formula & symmetry & functional & remark & estimated least direct gap slope with log volume [eV] \\
\hline
RbGeF$_{5}$ & #26 & ML-r2SCAN+U & - & -1.81 \\
SrIn$_{2}$O$_{4}$ & #227 & ML-r2SCAN+rVV10 & - & -4.99 \\
Gd6In3Ga2S12Br7 & Cm & ML-r2SCAN+rVV10 & - & 0.11 \\
BaGeF4 & P4/nmm & ML-r2SCAN+rVV10 & - & 1.80 \\
HfSnGeO$_{6}$ & #163 & ML-r2SCAN & - & -10.44 \\
BaAg$_{2}$GeSe$_{2}$S$_{2}$ & #20 & ML-r2SCAN & - & 1.45 \\
ZnBi$_{2}$ZrO$_{6}$ & #146 & ML-r2SCAN & - & 1.58 \\
TlAsF$_{4}$ & #4 & ML-r2SCAN & - & 0.89 \\
Si$_{2}$ZrO$_{6}$ & #12 & ML-r2SCAN+U & - & -1.90 \\
YGaPt$_{2}$Se$_{5}$F$_{4}$ & #146 & ML-r2SCAN+rVV10 & - & 0.58 \\
C14H20CoN18Se2 & P-1 & ML-r2SCAN+rVV10 & - & 0.22 \\
Sr$_{2}$SiSnS$_{2}$O$_{4}$ & #2 & ML-r2SCAN & - & -2.82 \\
LiCaNiF$_{7}$ & #15 & ML-r2SCAN+U & - & -0.01 \\
Sr2CaAlSbAs2 & Cmmm & ML-r2SCAN+rVV10 & - & 1.23 \\
CH$_{2}$BrF & #5 & ML-r2SCAN+rVV10 & - & 0.16 \\
Th$_{4}$ScIr$_{3}$O$_{14}$ & #40 & ML-r2SCAN & - & -2.10 \\
Ti$_{3}$Si$_{5}$S$_{12}$ & #6 & ML-r2SCAN+rVV10 & - & 0.45 \\
TlAs$_{3}$O$_{8}$ & #11 & ML-r2SCAN & - & 1.70 \\
Mg$_{6}$NiO$_{8}$ & #225 & ML-r2SCAN+U+rVV10 & - & -0.25 \\
Tl5Mn3O16 & Cm & ML-r2SCAN+U & - & -0.04 \\
K$_{2}$AgRhF$_{6}$ & #225 & ML-r2SCAN & - & -0.79 \\
Si$_{4}$AsP$_{7}$Se$_{24}$ & #81 & ML-r2SCAN+rVV10 & - & 0.77 \\
MnPdWO6 & P-31c & ML-r2SCAN+U & - & 4.21 \\
Gd2GeB2O8 & Cmcm & ML-r2SCAN & - & -5.00 \\
Sr$_{2}$Si & #225 & ML-r2SCAN & - & 1.29 \\
B$_{13}$H$_{15}$CuN$_{3}$O$_{5}$ & #7 & ML-r2SCAN+rVV10 & - & 0.81 \\
NaCe3GeTe7 & P63 & ML-r2SCAN & - & 0.92 \\
AuBS$_{2}$ & #122 & ML-r2SCAN & - & -0.39 \\
Fe2CaF7 & C2/m & ML-r2SCAN & - & 0.59 \\
wakefieldite (YVO$_{4}$) & - & ML-r2SCAN & - & -1.24 \\
Ba$_{2}$SmMgN$_{3}$ & #19 & ML-r2SCAN & 4f levels left out & -0.73 \\
CaV2SiO8 & C2/m & ML-r2SCAN & - & -1.05 \\